Please note that all values here are machine-learned estimates of the indicated method's results, not actual calculations or measurements. Some random noise has been added.

Method: ML-predicted r2SCAN; property: work of separation (relaxed separated slabs minus the joined interface, per unit area, with the impurity on its preferred side); structure: an overlayer of Ta(110) on Sr-ended SrHfO3(101) (orthorhombic perovskite structure) with S at an areal density of 12.1 nm^-2 at the buried interface (remark: not checked against measurements); value: 0.60 J/m2.
Entry for a single Sb atom replacing Si and As on the Si sublattice in adjacent positions in the silicon lattice: ML-predicted HSE06 pair binding strength (energy by which the neutral pair lies below its separate neutral constituents) = about 0.4 eV.
Result for the nearest-neighbour configuration of Be occupying one Ga site and a single Fe interstitial in zinc-blende GaAs, ML-predicted HSE06 level, pair binding strength (energy by which the neutral pair lies below its separate neutral constituents): about 1.7 eV.
ML-predicted r2SCAN predicts the film-substrate work of separation (including relaxation, with the impurity remaining on the surface where it is more stable) for CuAu(101) bonded to FeB-type TiSi(210) with Cl at a dose of 2.1e14 cm^-2 in between (remark: not checked against measurements) to be about 0.85 J/m².
Note on an extra Al atom between lattice sites and vanadium substituting for Si side by side in SiGe, ordered as zinc blende (the real alloy is random): binding energy (separated minus paired, all defects neutral) with ML-predicted HSE06 is 1.7 eV.
Turning to an interstitial Cl atom at an interface site in the Mo2C (ζ-Fe2N type)/SiGe(001) stack (remark: an idealized interface), the ML-predicted r2SCAN dopant segregation energy (best interface site relative to the semiconductor interior, negative if the interface is preferred) amounts to -3.2 eV.
As for the Hf interstitial placed at the Ir2Si-on-Si(110) interface (remark: an idealized interface), the interfacial dopant segregation energy with ML-predicted r2SCAN comes out at -3.1 eV.
The ML-predicted r2SCAN functional places the best-site segregation energy (interface minus semiconductor interior) for Hf on Si(110) with an interstitial Cu atom at the interface (remark: an idealized interface) at -1.78 eV.
Estimated relaxed interfacial work of separation for Sn(100) on Al2O3(100) (β-gallia structure) with F at 0.90 monolayer coverage between them (remark: not checked against measurements) (ML-predicted r2SCAN): 0.4 J/m2.
